Compound, Space group, Theory, Result
Ca3Au2, R-3, ML-r2SCAN, reflectance (550 nm) 71.0 %
Pt₉Ir₁₀Ni₂AlGd, #143, ML-r2SCAN, spin polarisation of current -5 %